According to ML-r2SCAN+rVV10 with HSE06 band edges, Fd-3m Si(110) on I-42d ZnSnP2(110), fit 2 has a valence offset (film less substrate) of 0.2 eV. At the ML-r2SCAN+rVV10 level, CsScF₃ (P6₃/mmc, No. 194) shows an estimated band gap of 0.0 eV. According to ML-r2SCAN+rVV10 with HSE06 band edges, Tl(0001) on BeO(11−20) (wurtzite structure) has an electron barrier of 4.4 eV. At the ML-DFT (r2SCAN) level, a neutral vacancy on the O sublattice (V_O) in Sr₂RuMoO₆ (I4/m, No. 87) (oxygen chemical potential at its upper limit) shows a formation energy of 4.6 eV. At the ML-r2SCAN with hybrid band edges level, amorphous Y0.7Sc0.3O1.09N0.27 on 4H-SiC (remark: a learned potential made the glass; this method failed a lab check) shows an electron barrier of 0.0 eV. According to ML-DFT (r2SCAN), a neutral O vacancy in Sr2BiVO6 (R-3) (O-rich) has a formation energy of 3.2 eV. At the ML-r2SCAN+rVV10 level, Tl<sub>2</sub>YInCl<sub>6</sub> (R3) shows a hole mass of 2.4 m_e. According to ML-DFT (r2SCAN), C<sub>4</sub>H<sub>6</sub>O<sub>3</sub>N<sub>2</sub> (P2<sub>1</sub>2<sub>1</sub>2<sub>1</sub>) has a hole mass of 9 m_e. At the ML-DFT (r2SCAN) level, neutral V<sub>Zn</sub> in InPmSmZn (P4mm) (Zn-rich conditions) shows a formation energy of 1.1 eV. At the ML-r2SCAN+rVV10 level, monolayer GaTe on Ca2N shows a unrelaxed work of separation of 1.5 J/m². According to ML-DFT (r2SCAN), TbBi2O4Br (P4/mmm) has a hole mass of 1.0 m_e. At the ML-r2SCAN+rVV10 with HSE06 band edges level, S<sub>Cd</sub> in Mg<sub>2</sub>CdS<sub>3</sub> (Cc) (remark: further charges may be stable) shows a transition level above valence band (+1/0) of 1.0 eV. According to ML-DFT (r2SCAN), Ba<sub>3</sub>La<sub>2</sub>Ta<sub>2</sub>PN<sub>9</sub> (I4/mmm) (remark: without LO-TO splitting) has a highest zone-center phonon of 950 cm-1. At the ML-r2SCAN with HSE06's shift level, amorphous Se<sub>0.61</sub>Ge<sub>0.25</sub>Te<sub>0.14</sub> (remark: a learned potential made the glass; this method failed a lab check) shows an estimated Tauc gap of 1.4 eV. According to ML-DFT (r2SCAN), Bi3Si on amorphous Al2O3 (remark: a learned potential made the glass; this method failed a lab check) has an effective work function of 4.3 eV. At the ML-r2SCAN+rVV10 level, the CuZn (110)/Ca-ended CaTiO<sub>3</sub> (010) interface (remark: this method failed a lab check) shows a work of separation of 0.9 J/m². According to ML-DFT (r2SCAN), Na<sub>2</sub>La<sub>2</sub>Ag(BS<sub>3</sub>)<sub>3</sub> (Pm) has a bulk modulus of 39 GPa. According to ML-DFT (r2SCAN), SrCa<sub>3</sub>Zn<sub>4</sub>(110) surface (P4/mmm) has a work function of 3.0 eV. At the ML-DFT (r2SCAN) level, LaRhAg<sub>2</sub> (I4/mmm) shows a bulk modulus of 93 GPa. According to ML-HSE06 + SOC, the interface of In<sub>0.625</sub>Al<sub>0.25</sub>Ga<sub>0.125</sub>As with In<sub>0.0625</sub>Al<sub>0.4375</sub>Ga<sub>0.5</sub>Sb, pseudomorphic on InP(001) (remark: this method failed a lab check) has an electron barrier from the first layer into the second of 0.7 eV. According to ML-r2SCAN+rVV10, monolayer SnS2 on Zn(10-10) has a unrelaxed work of separation of 0.5 J/m². According to ML-hybrid DFT (HSE06), Ac vacancy in Ac6Sb2P4O23 (Cmc21) (remark: further charges may be stable) has a transition level above valence band (+1/0) of 0.7 eV. At the ML model of the study of adsorption in HSE06+D4 (starting from r2SCAN's structures) level, Hf<sub>3</sub>FeN<sub>2</sub>(10-10) surface (P6<sub>3</sub>/mmc) shows an adsorption energy of H by HSE06+D4 of -1.2 eV. At the ML model of the study of a defect (r2SCAN, against HSE06's band edges) level, H<sub>i</sub> in YF<sub>3</sub> (Pnma) (remark: further charges may be stable) shows a defect's formation energy in mid-gap, under the growth that favours it of 1.8 eV.